Rough figures, taken from calculations and perturbed at random

{"compound": "corundum (aluminum oxide)", "system": "Ge-N pair (Ge(Al)–N(O))", "method": "approximate HSE06", "remark": "Ge_Al–N_O(+4) may not be converged; N_O(+4) may not be converged", "association energy for E_F at the VBM (positive = bound) [eV]": -1.28}
{"compound": "polar orthorhombic hafnia", "space_group": "Pca2₁", "system": "Al-Mg pair (Al(Hf)–Mg(Hf))", "method": "approximate HSE06", "remark": "the host may rearrange around Al_Hf–Mg_Hf(0); the host may rearrange around Al_Hf(+1); the host may rearrange around Mg_Hf(+1)", "association energy for Fermi level at the host's own trapped hole's level (positive = bound) [eV]": 0.94}
{"compound": "4H-silicon carbide", "system": "Cl-P pair (Cl(C)–P(C))", "method": "approximate HSE06", "association energy for E_F at the CBM (positive = bound) [eV]": 0.06}